{"formula": "Ca2Pd5Ga5", "sg": "Pmmm", "xc": "ML-r2SCAN meta-GGA", "imaginary part of the dielectric constant due to interband transitions at 5 eV": 6.18}
{"formula": "Hf6Zn2C", "sg": "C2/m", "xc": "ML-r2SCAN meta-GGA", "min. plasma freq. [eV]": 2.06}
{"formula": "interface between Al(111) and SnO(001)", "xc": "ML-r²SCAN+rVV10", "vertical distance across the interface [Å]": 2.79}
{"formula": "LiGaMo2Se8", "sg": "P-1", "xc": "ML-r2SCAN meta-GGA", "Poisson's coefficient ν": 0.262}
{"formula": "LaSrPtSi", "sg": "R3m", "xc": "ML-r²SCAN+rVV10", "percentage of solar radiation absorbed by an opaque slab [%]": 46.1}
{"formula": "CaZrIr4Si4", "sg": "P4/mmm", "xc": "ML-r2SCAN meta-GGA", "unscreened Drude ħω_p [eV]": 3.84}
{"formula": "Al8Zn9Cu12Ir3", "sg": "R-3m", "xc": "ML-r2SCAN meta-GGA", "imaginary part of the dielectric constant due to interband transitions at 1.5 eV": 22.0}
{"formula": "RbH", "sg": "Fm-3m", "case": "interstitial Li", "xc": "ML-HSE06 hybrid DFT", "remark": "further charges may be stable", "donor ionization energy (+/0) [eV]": 0.09}
{"formula": "Li4FeLa5O11", "sg": "P1", "xc": "ML-r²SCAN+U", "predicted E_g^dir [eV]": 2.96}
{"formula": "TiLi3", "sg": "P6_3/mmc", "xc": "ML-r2SCAN meta-GGA", "wavelength at the reflectance minimum [nm]": 527}
{"formula": "interface between Nb(110) and Al-terminated Ti3AlC2(0001)", "xc": "ML-r²SCAN+rVV10", "vertical distance across the interface [Å]": 2.27}
{"formula": "BiRuS", "sg": "Pbca", "xc": "ML-r²SCAN shifted to the HSE06 gap", "RI at 589 nm (along c)": 5.14}
{"formula": "Cd3Al3NbSi2O14", "sg": "P321", "case": "Mg on Al's site", "xc": "ML-HSE06 hybrid DFT", "remark": "further charges may be stable", "charge-state transition level (0/-) under the CBM [eV]": 3.76}
{"formula": "Fr2NaCdF6", "sg": "Fm-3m", "xc": "ML-r2SCAN meta-GGA", "bandgap calculated with spin–orbit coupling (SOC) [eV]": 0.01}
{"formula": "Mg6PdAl5", "sg": "P2/m", "xc": "ML-r2SCAN meta-GGA", "RMS Fermi velocity [×10⁵ m/s]": 9.5}
{"formula": "NiCo3O8", "sg": "R-3m", "xc": "ML-r²SCAN+U+rVV10", "energy separation to the next valence band of the same spin [eV]": 0.043}
{"formula": "NaTlIn12Bi5", "sg": "Fm-3m", "xc": "ML-r2SCAN meta-GGA", "reflectivity (633 nm) [%]": 72.8}
{"formula": "BaAgInTe3", "sg": "Cmcm", "xc": "ML-r²SCAN+rVV10 shifted to the HSE06 gap", "n at 589 nm": 3.40}
{"formula": "cotunnite-type BaH2", "xc": "ML-r2SCAN meta-GGA", "second-order elastic constant C33 [GPa]": 61}
{"formula": "Tm3Ta5AlSnPd", "sg": "Fmmm", "xc": "ML-r2SCAN meta-GGA", "electronic DOS at the Fermi energy [per eV per atom]": 0.78}
{"formula": "YCu2AgSe2", "sg": "P-3m1", "xc": "ML-r2SCAN meta-GGA", "largest principal plasma frequency [eV]": 1.39}
{"formula": "SrGeN2", "sg": "Pna2_1", "xc": "ML-r2SCAN meta-GGA", "frequency of the uppermost LO branch as q → 0 [cm-1]": 825}
{"formula": "YIr2GaSn", "sg": "P4/nmm", "xc": "ML-r2SCAN meta-GGA", "ρλ [×10⁻¹⁶ Ω m²]": 15.0}
{"formula": "BaHfN2", "sg": "P4/nmm", "case": "neutral missing Hf atom (V_Hf), Hf-rich limit", "xc": "ML-r2SCAN meta-GGA", "unrelaxed formation energy E_f [eV]": 12.0}
{"formula": "Ge2IrSi21S48", "sg": "C2", "xc": "ML-r2SCAN meta-GGA", "maximum local magnetic moment [μ_B]": 0.337}
{"formula": "Ba3HfAl8", "sg": "R3m", "xc": "ML-r2SCAN meta-GGA", "reflectivity (650 nm) [%]": 59.4}
{"formula": "La5Al2Sn", "sg": "I4/mmm", "xc": "ML-r2SCAN meta-GGA", "universal anisotropy factor A_U": 0.98}
{"formula": "Y4PtSn", "sg": "C2/c", "xc": "ML-r2SCAN meta-GGA", "imaginary part of the dielectric constant due to interband transitions at 0.5 eV": 59}
{"formula": "P63/mmc Mg(0001) on Fm-3m Cu(100), fit 3", "xc": "ML-r²SCAN+rVV10", "contact potential difference [eV]": -0.74}
{"formula": "FeZrCo4O7", "sg": "P1", "xc": "ML-r²SCAN+U+rVV10", "mean atomic volume [A^3/atom]": 11.2}
{"formula": "glassy C-Si-N (13 at.% Si and 7 at.% N, balance C, mass density 2.626 g cm⁻³)", "xc": "ML-r²SCAN+rVV10", "remark": "a learned potential made the glass; the potential biases the coordination", "⟨CN⟩": 3.3}
{"formula": "BiMgW2O8", "sg": "P-3m1", "xc": "ML-r²SCAN+U", "calculated density [g/cm3]": 6.49}